Estimates for ideal, clean interfaces

[ML-r2SCAN+rVV10] MoSi2 (110)/Sc2C (0001) junction: work of separation per unit area = 3.39 J m⁻²
[ML-r2SCAN+rVV10] ZrH2 (101)/Ta6S (100) junction: work of separation per unit area = 2.56 J m⁻²
[ML-r2SCAN+rVV10] P63/mmc Be(10-11) on Pm-3m HoHg(111): work of separation per unit area = 2.35 J m⁻²
[ML-r2SCAN+rVV10] P63/mmc AuSn(0001) on P63/mmc K3P(0001) (remark: this method failed a lab check: work of separation): work of separation per unit area = 1.55 J m⁻²
[ML-r2SCAN+rVV10] Fdd2 Y3Ge5(011) on P213 PdGa(100): work of separation per unit area = 1.86 J m⁻²
[ML-r2SCAN+rVV10] LaMg3 (111)/Pt2B (0001) junction: work of separation per unit area = 3.4 J m⁻²
[ML-r2SCAN+rVV10] AgInS2 (110)/ScF3 (110) junction: work of separation per unit area = 0.93 J m⁻²
[ML-r2SCAN+rVV10] MoP (10-11)/CsAu (110) junction (remark: this method failed a lab check: work of separation): work of separation per unit area = 1.22 J m⁻²
[ML-r2SCAN+rVV10] NbTe2 (10-1)/Nb3Sn (100) junction: work of separation per unit area = 1.79 J m⁻²
[ML-r2SCAN+rVV10] P63/mmc Hf(0001) on Cmcm CrB(021): work of separation per unit area = 6.7 J m⁻²
[ML-r2SCAN+rVV10] KAlF4 (102)/monoclinic HfZrO4 (102) [ferroelectric hafnia (210)] junction: work of separation per unit area = 0.81 J m⁻²
[ML-r2SCAN+rVV10] VNi3 (101)/CdAs2 (100) junction (remark: this method failed a lab check: work of separation): work of separation per unit area = 3.36 J m⁻²
[ML-r2SCAN+rVV10] Ni2B (110)/VN (100) junction: work of separation per unit area = 2.78 J m⁻²
[ML-r2SCAN+rVV10] Ni (001) bonded to Pd2Si (11−21) (remark: this method has passed no lab check, and failed one on pairs that react): interface separation energy = 4.03 J m⁻²
[ML-r2SCAN+rVV10] Cu (100)/MoO3 (100) junction (remark: this method failed a lab check: work of separation): work of separation per unit area = 1.08 J m⁻²
[ML-r2SCAN+rVV10] Im-3m V(111) on Fm-3m HfO2(111) (remark: this method failed a lab check: work of separation): work of separation per unit area = 2.07 J m⁻²